Properties predicted by machine learning (not simulated directly)

At the ML-r2SCAN+rVV10 level, non-crystalline La71Se25As4 (remark: a learned potential made the glass) shows a density of 6.0 g/cm³.

At the ML-r2SCAN+rVV10 level, non-crystalline Ta2O5-TiO2-Sc2O3 (molar ratio 32.9:63:4.1) (remark: a learned potential made the glass) shows a density of 6.0 g/cm³.

According to ML-r2SCAN+rVV10, non-crystalline Al2O3-Y2O3-SrO (molar ratio 50.4:26.5:23) (remark: a learned potential made the glass) has a density of 4.0 g/cm³.

At the ML-r2SCAN+rVV10 level, amorphous Au39Zr31Pb30 oxide (remark: a learned potential made the glass) shows a density of 7.5 g/cm³.

At the ML-r2SCAN+rVV10 level, amorphous Ge19Se67Te14 (remark: a learned potential made the glass) shows a density of 4.4 g/cm³.

According to ML-r2SCAN+rVV10, amorphous Al57Hf27Zr16 oxide (remark: a learned potential made the glass) has a density of 5.6 g/cm³.

According to ML-r2SCAN+rVV10, amorphous Ta83Zr13Nb4 oxide (remark: a learned potential made the glass) has a density of 7.2 g/cm³.

At the ML-r2SCAN+rVV10 level, non-crystalline Ge48S36Ga16 (remark: a learned potential made the glass) shows a density of 4.2 g/cm³.